Machine-learning estimates, not calculations

Calculations on a vacancy of O next to interstitial vanadium (V, which isn't a vacancy) in monoclinic HfO2 (P21/c) with ML-predicted HSE06 hybrid DFT (remark: shallow levels aren't counted) yield a (1+/0) donor level above the valence band of 4.11 eV.

Calculations on interstitial Fe diffusion in TiO2 (P42/mnm) (rutile, charge +1) with ML-predicted HSE06 yield an activation energy for migration of 0.65 eV.

With ML-predicted HSE06, we obtain for the Se_O–V_O complex with charge -2 in ZrO2 (P21/c) (monoclinic) an energy barrier for diffusion (excluding formation) of 3.35 eV.

With ML-estimated r2SCAN, we obtain for As_i in the -1 charge state in zinc-blende GaP a migration barrier of 0.82 eV.

Calculations on a complex of substitutional Nb on the Al site and a single Be atom replacing Al at nearest-neighbour separation in α-Al2O3 with surrogate HSE06 yield a reaction energy gain for Be_Al(-1) + Nb_Al(0) → Be_Al–Nb_Al(-1) of 0.25 eV.

Calculations on W on Ga's site next to interstitial Ga in wurtzite GaN with ML-predicted HSE06 yield a charge-conserving binding energy for W_Ga(+1) + Ga_i(+1) → W_Ga–Ga_i(+2) of 1 eV.

Calculations on a nearest-neighbor pair of Sb at a Sn site and C at an O site in cassiterite (SnO2) with ML-estimated HSE06 yield a binding energy (positive if they attract) (between neutral defects) of 1.65 eV.

Calculations on the first-neighbour pair formed by K substituting for Zn and substitutional Zr on the Zn site in B4 ZnO with estimated HSE06 yield a binding energy of the pair in charge state +1 of 0.99 eV.

Calculations on ruthenium in place of one silicon atom next to substitutional antimony on the silicon sublattice in c-Si with ML-estimated HSE06 (remark: shallow levels aren't counted) yield a ε(+3/+2) − E_V of 0.07 eV.

Calculations on La on In's site next to Sn on In's site in bixbyite In2O3 with ML-predicted HSE06 yield an energy lowering upon pairing, La_In(0) + Sn_In(+1) → La_In–Sn_In(+1) of 0.07 eV.

With ML-HSE06, we obtain for tantalum replacing a lanthanum atom next to an O_i interstitial in hexagonal La2O3 (P-3m1) a binding energy associated with Ta_La(-2) + O_i(-2) → Ta_La–O_i(-4) of 0.11 eV.

Calculations on the Ga_Zn-Ga_Zn pair in zinc-blende ZnS with estimated HSE06 yield a complex binding energy, Ga_Zn(-1) + Ga_Zn(+1) → Ga_Zn–Ga_Zn(0) of 0.71 eV.

Calculations on a complex of a single Y atom replacing In and a single Zn atom replacing Ga at nearest-neighbour separation in InGaZnO4 (P2/m) (an ordered alloy) with ML-estimated HSE06 yield a binding energy (positive if they attract) (Fermi level at the conduction band's bottom) of 0.02 eV.

With ML-predicted HSE06, we obtain for Sc at a Ge site next to Ta substituting for Ge in rutile GeO2 (remark: shallow levels aren't counted) a +1/0 thermodynamic level (from VBM) of 0.2 eV.

With surrogate HSE06, we obtain for the Fe_i-Fe_i complex in sphalerite ZnSe a binding energy associated with Fe_i(0) + Fe_i(0) → Fe_i–Fe_i(0) of 0.35 eV.

Calculations on K at a site normally held by W immediately neighbouring the Si-on-W substitution in 2H-WS2 with ML-estimated HSE06 yield an energy gain upon K_W(+1) + Si_W(0) → K_W–Si_W(+1) of 1.58 eV.

Calculations on the N interstitial adjacent to one Mg atom in place of a host Al atom in wurtzite AlN with ML-predicted HSE06 yield a binding energy (positive if they attract) (Fermi level at the conduction band's bottom) of -1.18 eV.

Calculations on the Ti_Si-Mn_i complex in 4H-SiC with ML-predicted HSE06 yield a binding energy (positive if they attract) (Ti_Si(-1) + Mn_i(0) → Ti_Si–Mn_i(-1)) of 1.16 eV.

With ML-estimated HSE06, we obtain for a nearest-neighbor pair of W on the La site and W in place of one La atom in rhombohedral LaAlO3 a binding energy evaluated at the conduction band's bottom of 1.05 eV.

With ML-HSE06, we obtain for S on the N site beside As in place of one N atom in h-BN a binding energy (positive if they attract) (between neutral defects) of 0.57 eV.

With surrogate HSE06, we obtain for Cl_P with a neighbouring V_P [+3] in InP (F-43m) (zinc-blende) a long-range migration barrier of 2.29 eV.

With estimated HSE06, we obtain for Te replacing a Ge atom beside substitutional C on the Ge sublattice in diamond-cubic Ge a complex binding energy, C_Ge(0) + Te_Ge(+2) + 2 e⁻ → C_Ge–Te_Ge(0) of 0.42 eV.

Calculations on a Li substitutional on Ga complexed with vanadium in an interstitial position in beta-Ga2O3 (C2/m) with ML-HSE06 yield a complex binding energy (energy released on pairing) for (Li_Ga–vanadium_i)× formed from Li_Ga′′ + vanadium_i•• of 2.56 eV.

With ML-estimated HSE06, we obtain for the Si_Ca-C_i pair in CaF2 (Fm-3m) an energy lowering upon pairing, Si_Ca(-1) + C_i(-1) → Si_Ca–C_i(-2) of 2.3 eV.